Approximate values from a learned model for possibly hypothetical materials (not first-principles results):

ML-r2SCAN run on AlTiZn11 (P-62m) finished: formation energy = -0.05 eV per atom